Surrogate-model predictions

InGaZnO₄ (P2/m), Cd–Na defect pair (Cd(In)–Naᵢ), ordered alloy phase
functional: ML-HSE06 hybrid DFT
remark: shallow levels aren't counted
(+1/0) CTL above the VBM: 0.19 eV

theta-Al2O3 (C2/m), Hf on Al's site next to Nb on Al's site
functional: ML-HSE06 hybrid DFT
remark: shallow levels aren't counted
(+2/+1) CTL above the VBM: 3.6 eV

ZB InP, C–Ca defect pair (CP–CaIn)
functional: ML-estimated HSE06 hybrid DFT
remark: shallow levels aren't counted
(+1/-1) CTL above the VBM: 0.01 eV

wurtzite AlN, Be–Sn defect pair (BeAl–SnAl)
functional: ML-predicted HSE06 hybrid DFT
remark: shallow levels aren't counted
(0/-2) CTL above the VBM: 4.96 eV

BN (F4̄3m), C–Y defect pair (CB–YB)
functional: ML-estimated HSE06 hybrid DFT
remark: shallow levels aren't counted
(+1/-1) CTL above the VBM: 4.81 eV

wurtzite GaN (P63mc), C on N's site next to interstitial N
functional: ML-HSE06 hybrid DFT
remark: shallow levels aren't counted
(+3/+2) CTL above the VBM: 0.4 eV

zinc blende SiGe, pair made of a Sn dopant on a Ge site and the vanadium interstitial, ordered alloy phase
functional: ML-estimated HSE06 hybrid DFT
remark: shallow levels aren't counted
(+1/0) CTL above the VBM: 0.93 eV

baddeleyite-type HfO₂, F–Ni defect pair (Fᵢ–Niᵢ)
functional: surrogate HSE06 hybrid DFT
remark: shallow levels aren't counted
(0/-1) CTL above the VBM: 3.51 eV

periclase (MgO), As–Fe defect pair (As(Mg)–Feᵢ)
functional: ML-predicted HSE06 hybrid DFT
remark: shallow levels aren't counted
(0/-1) CTL above the VBM: 5.38 eV

C-type Sc₂O₃, Ga–Ge defect pair (GaO–GeSc)
functional: ML-predicted HSE06 hybrid DFT
remark: shallow levels aren't counted
(+4/+2) CTL above the VBM: 2.37 eV

Si-I, Fe–O defect pair (Feᵢ–Oᵢ)
functional: ML-HSE06 hybrid DFT
remark: shallow levels aren't counted
(+1/0) CTL above the VBM: 0.75 eV

4H-SiC, vacancy–Cu defect pair (V(C)–Cuᵢ)
functional: ML-estimated HSE06 hybrid DFT
remark: shallow levels aren't counted
(+3/+2) CTL above the VBM: 0.69 eV

molybdenite (MoS₂) (P6₃/mmc), Cl–Mg defect pair (ClS–MgMo)
functional: ML-predicted HSE06 hybrid DFT
remark: shallow levels aren't counted
(-2/-3) CTL above the VBM: 1.43 eV

low quartz (SiO₂), Ge–Nb defect pair (GeSi–NbSi)
functional: ML-predicted HSE06 hybrid DFT
remark: shallow levels aren't counted
(-1/-2) CTL above the VBM: 7.68 eV

α-CaF₂, Hf–Si defect pair (HfCa–SiCa)
functional: ML-predicted HSE06 hybrid DFT
remark: shallow levels aren't counted
(+4/+2) CTL above the VBM: 5.74 eV

zinc blende GaAs, Ag–Se defect pair (AgGa–SeAs)
functional: surrogate HSE06 hybrid DFT
remark: shallow levels aren't counted
(0/-1) CTL above the VBM: 0.29 eV

rhombohedral LaAlO3 (R-3c), Zn on Al's site next to a vacancy of Al
functional: surrogate HSE06 hybrid DFT
remark: shallow levels aren't counted
(-2/-4) CTL above the VBM: 1.32 eV

beta-Si₃N₄ (P6₃/m), Fe–vacancy defect pair (FeSi–VSi)
functional: estimated HSE06 hybrid DFT
remark: shallow levels aren't counted
(-2/-3) CTL above the VBM: 2.45 eV

zinc blende GaP (F4̄3m), Ta–Mn defect pair (Ta(Ga)–Mnᵢ)
functional: ML-HSE06 hybrid DFT
remark: shallow levels aren't counted
(+1/0) CTL above the VBM: 1.37 eV

bromellite (BeO), Ga–Se defect pair (GaBe–SeO)
functional: estimated HSE06 hybrid DFT
remark: shallow levels aren't counted
(-1/-3) CTL above the VBM: 8.82 eV

m-ZrO₂, Ti–Na defect pair (Ti(Zr)–Naᵢ)
functional: estimated HSE06 hybrid DFT
remark: shallow levels aren't counted
(0/-1) CTL above the VBM: 4.84 eV

rutile (TiO₂), Al–Li defect pair (AlTi–LiTi)
functional: ML-estimated HSE06 hybrid DFT
remark: shallow levels aren't counted
(-1/-2) CTL above the VBM: 0.6 eV

diamond (C), Cl–Ge defect pair (ClC–GeC)
functional: estimated HSE06 hybrid DFT
remark: shallow levels aren't counted
(+3/+2) CTL above the VBM: 0.94 eV

HfZrO₄ (Pc), Be–Si defect pair (BeZr–SiHf), ordered alloy phase
functional: ML-estimated HSE06 hybrid DFT
remark: shallow levels aren't counted
(+2/+1) CTL above the VBM: 0.68 eV